MgRh₆Ge₄ (R3̄m, no. 166) by ML-r2SCAN, quasi-harmonic to first order → r2SCAN-calculated average linear thermal expansivity at T = 300 K 10.7 10⁻⁶/K